Machine-learning estimates, not calculations

Within ML-predicted HSE06, Sn replacing Zr neighboring a H interstitial in monoclinic ZrO2 (P2_1/c) is found to have an association energy for Sn_Zr (q = -2) + H_i (q = -1) ⇌ (Sn_Zr–H_i) (q = -3) (energy cost of separating the pair) of -0.12 eV. Within ML-HSE06, Ge on Si's site next to Mo on C's site in 3C-SiC (F-43m) is found to have an association energy for Ge_Si (q = 0) + Mo_C (q = 0) ⇌ (Ge_Si–Mo_C) (q = 0) (energy cost of separating the pair) of 0.04 eV. Hf replacing Si neighboring I replacing N in β-Si3N4 (P6_3/m) was studied in ML-predicted HSE06, where its association energy for Hf_Si (q = -1) + I_N (q = 0) ⇌ (Hf_Si–I_N) (q = -1) (energy cost of separating the pair) equals 1.27 eV. Ta replacing Al neighboring a K interstitial in AlN was studied in estimated HSE06, where its association energy for Ta_Al (q = 0) + K_i (q = +1) ⇌ (Ta_Al–K_i) (q = +1) (energy cost of separating the pair) equals 0.52 eV. Within ML-predicted HSE06, Cl replacing O neighboring P replacing Ga in monoclinic Ga2O3 is found to have an association energy for neutral defects (energy cost of separating the pair) of 0.38 eV. Within ML-HSE06, an O self-interstitial neighboring a vanadium interstitial in baddeleyite-type HfO2 is found to have an association energy for O_i (q = -2) + vanadium_i (q = +1) ⇌ (O_i–vanadium_i) (q = -1) (energy cost of separating the pair) of 0.94 eV. Within estimated HSE06, Te replacing O neighboring a Na interstitial in monoclinic HfZrO4 (Pc) (an ordered alloy) is found to have an association energy for Fermi energy at mid-gap (energy cost of separating the pair) of 0.28 eV. B on Ga's site next to Sr on Ga's site in wurtzite GaN (P63mc) was studied in estimated HSE06, where its association energy for B_Ga (q = 0) + Sr_Ga (q = 0) ⇌ (B_Ga–Sr_Ga) (q = 0) (energy cost of separating the pair) equals 1.02 eV. As replacing O neighboring a Be interstitial in α-quartz SiO2 was studied in surrogate HSE06, where its association energy for Fermi energy at the conduction band edge (energy cost of separating the pair) equals 0.88 eV. Be replacing Al neighboring C replacing Al in alpha-Al2O3 (R-3c) was studied in ML-estimated HSE06, where its association energy for Be_Al (q = -1) + C_Al (q = +1) ⇌ (Be_Al–C_Al) (q = 0) (energy cost of separating the pair) equals 1.01 eV. Nb on Sn's site next to Ta on Sn's site in rutile SnO2 (P42/mnm) was studied in estimated HSE06, where its association energy for Nb_Sn (q = +1) + Ta_Sn (q = +1) ⇌ (Nb_Sn–Ta_Sn) (q = +2) (energy cost of separating the pair) equals -0.22 eV. Ca on Ga's site next to O on P's site in zinc-blende GaP (F-43m) was studied in estimated HSE06, where its association energy for neutral defects (energy cost of separating the pair) equals 3.03 eV.